These calculated values have been blurred a little, so none is exact.

According to approximate HSE06, the metastable charge-state transition level (0/-) under the CBM for an interstitial H atom in cubic Sc2O3 (Ia-3) equals about 4.3 eV.
Approximate HSE06 puts the metastable charge-state transition level (-/2-) under the CBM for a complex of a Ga vacancy defect and a Ti substitutional on Ga in β-Ga2O3 at about 2.83 eV.
With the approximate HSE06 functional, the metastable charge-state transition level (2-/3-) under the CBM for a complex of a Sr vacancy defect and an Al substitutional on Ti in tetragonal SrTiO3 (remark: sensitive to the host's soft mode; the perfect host can distort, which the reference lacks) works out to about 3.02 eV.
For the metastable charge-state transition level (+/0) under the CBM of a complex of a La vacancy defect and a Hf substitutional on Al in rhombohedral LaAlO3 (R-3c) (remark: the host may rearrange around Hf_Al–v_La(0)), approximate HSE06 yields 5.2 eV.
Turning to C on Si's site next to interstitial F in 4H-SiC (P63mc) (remark: the host may rearrange around C_Si–F_i(+1); the host may rearrange around C_Si–F_i(0); C_Si–F_i can rearrange into a lower defect), the approximate HSE06 metastable charge-state transition level (+/0) under the CBM amounts to 1.02 eV.
